# Values estimated by a neural network for known or invented materials (not first-principles results)

Task: estimate the ML-r²SCAN+U result for orthorhombic perovskite SrUO3.
Answer: bulk modulus 130 GPa

Task: estimate the ML-r²SCAN result for tetragonal As2 Ca5 S8 in No. 115.
Answer: bulk modulus 49.4 GPa

Task: estimate the ML-r²SCAN result for cubic Ba4 Ir2 O12 Sr1 Y1 in No. 225.
Answer: bulk modulus 133 GPa

Q: What does ML-GGA-PBEsol give for rhombohedral Pt8 Sn3 Tl1 in No. 160?
A: The bulk modulus is 179 GPa.